Rough figures, taken from calculations and perturbed at random

## monoclinic ZrO2, Ta_Zr + V_Zr complex in charge state -3
approximate HSE06 results
energy barrier for diffusion (excluding formation) (along [0 0 1]): 3.11 eV